Surrogate-model predictions

With surrogate HSE, we obtain for a nearest-neighbor Be_Al–Be_Al pair in rhombohedral perovskite AlLaO3 (remark: shallow levels aren't counted) an ε(+/2+) − Ev of 0.56 eV.

Calculations on a nearest-neighbor K_i–Ag_Hf pair in m-HfO2 with estimated HSE (remark: shallow levels aren't counted) yield an ε(0/+) − Ev of 0.53 eV.

With estimated HSE, we obtain for Sb on Zr's site next to interstitial Fe in monoclinic ZrO2 (P21/c) a complex binding energy (positive if bound) for (Sb_Zr–Fe_i)⁰ from Sb_Zr⁻ + Fe_i⁺ of 0.54 eV.

Calculations on a nearest-neighbor Cl_S–Ag_Mo pair in molybdenite (MoS2) (P6_3/mmc, No. 194) with ML-HSE yield a complex binding energy (positive if bound) for neutral defects of 1.67 eV.

Calculations on a nearest-neighbor Ta_Zr–La_Hf pair in ZrHfO4 (Pc, No. 7) (alloy in an ordered configuration) with ML-predicted HSE (remark: shallow levels aren't counted) yield an ε(2-/-) − Ev of 5.2 eV.

With ML-predicted HSE, we obtain for a nearest-neighbor Be_i–Be_i pair in tetragonal TiSrO3 a complex binding energy (positive if bound) for neutral defects of -0.07 eV.

Calculations on a nearest-neighbor Mg_Cd–As_Te pair in zinc blende CdTe with ML-estimated HSE yield a complex binding energy (positive if bound) for (As_Te–Mg_Cd)⁻ from As_Te⁻ + Mg_Cd⁰ of 0.16 eV.

Calculations on S migration by the vacancy mechanism in LiTaO3 (R3c) (rhombohedral, on O's site, paired with a vacancy of O, charge +2) with ML-predicted HSE yield a migration barrier of 2 eV.

Calculations on P on Sn's site next to W on Sn's site in rutile SnO2 (P42/mnm) with estimated HSE yield a complex binding energy (positive if bound) for neutral defects of 0.25 eV.

With ML-predicted HSE, we obtain for Vac_P-mediated Se_P diffusion in zinc blende InP (F-43m, No. 216) (q=-2) a migration barrier of 2.47 eV.

With ML-HSE, we obtain for a nearest-neighbor K_i–Y_Si pair in α-quartz SiO2 a complex binding energy (positive if bound) for (Y_Si–K_i)⁰ from Y_Si⁻ + K_i⁺ of 1.43 eV.

With ML-estimated HSE, we obtain for Ru on Si's site next to interstitial Si in zinc-blende SiGe (F-43m) (an ordered alloy) a complex binding energy (positive if bound) for Fermi level in the middle of the gap of 1.35 eV.

With estimated HSE, we obtain for a nearest-neighbor Na_i–N_O pair in rutile GeO2 (P4_2/mnm, No. 136) a complex binding energy (positive if bound) for (N_O–Na_i)⁺ from N_O⁰ + Na_i⁺ of 0.03 eV.

Calculations on Re substituting for Sn paired with Mo substituting for Sn in α-SnO (P4/nmm, no. 129) with estimated HSE yield a complex binding energy (positive if bound) for (Mo_Sn–Re_Sn)⁺ from Mo_Sn⁰ + Re_Sn⁺ of 0.43 eV.

With ML-estimated HSE, we obtain for W on Al's site next to W on Al's site in alpha-Al2O3 (R-3c) (remark: shallow levels aren't counted) an ε(3+/4+) − Ev of 2.53 eV.

Calculations on Vac_P-mediated As_P diffusion in zinc blende GaP (F-43m, No. 216) (q=+3) with estimated r²SCAN yield a migration barrier of 2.3 eV.

With estimated HSE, we obtain for a nearest-neighbor Vac_Si–Ti_Si pair in ZrSiO4 (I4_1/amd, No. 141) (remark: shallow levels aren't counted) an ε(4-/-) − Ev of 2.94 eV.

Calculations on a nearest-neighbor Y_Ga–Sn_Ga pair in hexagonal GaN with ML-estimated HSE yield a complex binding energy (positive if bound) for neutral defects of -0.03 eV.

With estimated HSE, we obtain for a nearest-neighbor F_N–Cd_Si pair in Si2N2O (Cmc2_1, No. 36) (remark: shallow levels aren't counted) an ε(4-/2-) − Ev of 6.46 eV.

Calculations on a nearest-neighbor Ge_Hf–F_O pair in zircon-type HfSiO4 with ML-estimated HSE (remark: shallow levels aren't counted) yield an Ec − ε(-/+) of 2.98 eV.

With surrogate HSE, we obtain for Nb hopping between interstitial positions in 3C-SiC (F-43m, No. 216) (q=+5) a migration barrier of 3.5 eV.

Calculations on a nearest-neighbor K_i–W_Ga pair in ZnGaInO4 (P2/m, No. 10) (alloy in an ordered configuration) with ML-estimated HSE (remark: shallow levels aren't counted) yield an ε(3+/4+) − Ev of 1.69 eV.

With ML-estimated HSE, we obtain for B on Ga's site next to Cl on O's site in β-Ga2O3 (C2/m) a complex binding energy (positive if bound) for (B_Ga–Cl_O)⁺ from B_Ga⁰ + Cl_O⁺ of 0.84 eV.

With ML-estimated HSE, we obtain for Y on W's site next to interstitial N in 2H-WS2 (P63/mmc) (remark: shallow levels aren't counted) an ε(-/0) − Ev of 0.57 eV.